Estimated by a model fitted to DFT

| formula | space group | case | functional | migration barrier [eV] |
|---|---|---|---|---|
| wurtzite beryllium monoxide | - | diffusion of the F_O-v_O complex, q=+3 | surrogate HSE06 | 2.03 |
| corundum aluminum(III) oxide | - | Fe hopping between interstitial positions, q=0 | ML-predicted r2SCAN | 2.08 |
| zinc-blende indium monophosphide | - | N hopping between interstitial positions, q=+2 | estimated r2SCAN | 1.62 |
| CdTe | F-43m | Mn migration by the vacancy mechanism, zinc-blende, on Cd's site, paired with a vacancy of Cd, charge +1 | ML-HSE06 | 1.57 |
| diamond-cubic germanium | - | diffusion of the Ti_Ge-v_Ge complex, q=-2 | ML-estimated HSE06 | 1.3 |